PbTe8Se7O32 [P1] / ML-HSE06 / predicted band gap 3.92 eV
In3CrCl6 [R-3c] / ML-HSE06 / predicted band gap 2.12 eV
KLa₆S₄ [No. 63] / ML-HSE06 / predicted band gap 0.00 eV
As₈Pu₇S₂₄V [No. 1] / ML-HSE06 / predicted band gap 1.66 eV
Sr2FeVO4 [P2/m] / ML-HSE06 / predicted band gap 1.75 eV
Bi₄Ca₂S₁₀Ti [No. 115] / ML-HSE06 / predicted band gap 1.43 eV
PtSr₃Te₄ [No. 2] / ML-G0W0 with spin-orbit coupling / predicted band gap 1.25 eV
C₁₂F₆N₂Na₁₆S₂ [No. 14] / ML-HSE06 / predicted band gap 3.26 eV
Cu₂NpRa₂Se₅ [No. 5] / ML-HSE06 / predicted band gap 1.34 eV
Al₃NO₃ [No. 176] / ML-HSE06 / predicted band gap 5.00 eV
SSe₂Tl₂ [No. 36] / ML-HSE06 / predicted band gap 0.84 eV
N₃PTh₃ [No. 136] / ML-HSE06 / predicted band gap 1.50 eV
ordered Cs₂Rb₂.₅Na₀.₅BeZnAs₃ [No. 15] / ML-HSE06 / predicted band gap 1.68 eV
AgCuSc2O4 [P-6m2] / ML-HSE06 / predicted band gap 3.08 eV
GaKLiSbSe₄ [No. 13] / ML-HSE06 / predicted band gap 2.12 eV
BaTbDyTe2Se2 [P-62m] / ML-HSE06 (remark: 4f levels left out) / predicted band gap 1.56 eV
Al3In3Sn2GeO15 [P212121] / ML-HSE06 / predicted band gap 3.76 eV
AmMgO₆Si₂ [No. 15] / ML-HSE06 / predicted band gap 1.89 eV
AlAsMn₆Te₇Zn [No. 6] / ML-GW (G0W0@r2SCAN) / predicted band gap 1.86 eV
NbO₁₂Sc₆ [No. 148] / ML-HSE06 / predicted band gap 0.00 eV
SrAu4Cu [C2/m] / ML-HSE06 / predicted band gap 0.00 eV
AgK₂P [No. 63] / ML-HSE06 / predicted band gap 1.85 eV
Ba4Gd2O9 [P-1] / ML-HSE06 / predicted band gap 4.33 eV
CuSi₂Te₄Ti [No. 82] / ML-GW (G0W0@HSE06) / predicted band gap 1.13 eV